Machine-learning estimates for possibly hypothetical materials (not simulated directly).

[ML-r2SCAN+U] BaCu3H6S6IBr (R-3m): largest atomic moment = 0.335 μB